# Estimates from a network trained on simulations for real and hypothetical materials (not calculations)

[ML-HSE06] Cl2 Mg1 Te1 Tl2 (I4/mmm): predicted band-gap energy = 1.60 eV
[ML-r2SCAN] SmNiH4 (Cmcm): shear modulus = 53 GPa
[ML-r2SCAN] (10-11) Br3 Cl10 H12 Ta3 surface (R-3m): surface energy σ = 0.03 J/m2
[ML-r²SCAN+U and HSE06] Ga32 O47 S1 (C2): low-frequency dielectric constant = 11.8
[ML-r²SCAN+rVV10] a-Se0.39As0.38Sb0.23 (remark: a learned potential made the glass): E = 20.4 GPa
[ML-r²SCAN+rVV10] (-113) Fe2 Ga3 Rb5 S10 surface (P-1): IP = 4.35 eV
[ML-r²SCAN+rVV10] P213 RhSi(111) on Fm-3m TiN(100) (remark: this method failed a lab check): work of separation = 2.28 J/m2
[ML-r²SCAN+rVV10] Cs2 S4 Te1 (I4/m), Cs–Te exchange defect, charge: 0: E_f (close antisite pair) = 2.30 eV
[ML-r2SCAN] HfSiO4/PbSn interface, with 4.5 O/nm² at the interface (remark: a learned potential made the glass): work of separation with slabs frozen at the interface geometry = 1.52 J/m2
[ML-r2SCAN] (101) Al1 Fe1 Li2 surface (Pmma): workfunction = 2.95 eV
[ML-HSE06] S2 Te1 Zn3 (Cc), Fe-on-Zn substitution (Fe(Zn)) (remark: further charges may be stable): E(0/−1) - E_VBM = 2.27 eV
[an ML model of a dielectric-dependent hybrid + SOC] LaGaO3/K0.5Na0.5NbO3 on NdGaO3(001) (remark: this method failed a lab check): conduction band discontinuity ΔEc (positive if higher in the second layer) = -2.68 eV
[ML-HSE06 + SOC] Si0.46875Ge0.4375Sn0.09375/Si heterostructure, pseudomorphic on Si0.875Sn0.125(001) (remark: this method failed a lab check): valence band discontinuity ΔEv (positive if higher in the first layer) = 0.45 eV
[ML-r2SCAN] (011) Ag1 F4 Tc1 surface (P-1), from the bulk band edges: IP = 6.16 eV
[ML-r2SCAN] As1 C2 Cr4 Ga1 (P-6m2): enthalpy of formation = -0.09 eV atom⁻¹
[ML-r²SCAN+rVV10] MnPS3 (2L) (remark: this method failed a lab check): work of separation = 0.247 J/m2
[ML-r2SCAN] S7 Sc2 Si2 (C2) (remark: without LO-TO splitting): top zone-centre optical mode = 587 1/cm
[ML-HSE06] Ba5 Bi2 Ge1 (Pnma), native Bi interstitial (Bi(i)) (remark: further charges may be stable): E(+1/0) - E_VBM = 0.34 eV
[ML-r²SCAN with hybrid band edges] Sc0.8La0.2O1.5/MoTe2 monolayer interface (remark: a learned potential made the glass; this method failed a lab check): electron tunneling barrier = 2.67 eV
[ML-r²SCAN+rVV10 with HSE06 band edges] CdTe(100) covered by MoC(10-10) (remark: this method failed a lab check): electron Schottky barrier = 0.57 eV
[ML-rev-vdW-DF2] Li6 S1 Se2 (Cmcm): enthalpy of formation = -1.30 eV atom⁻¹
[ML-PBEsol] Nb3 Ta8 W2 (P-1): bulk modulus B0 = 213 GPa
[ML-r²SCAN+rVV10] Na2Sn2S3 (C2/c) (remark: without LO-TO splitting): top zone-centre optical mode = 319 1/cm
[ML-r²SCAN+rVV10 with HSE06 band edges] Na2Te(111) on SrTa2O6(100): valence band discontinuity ΔEv (positive if higher in the film) = 3.42 eV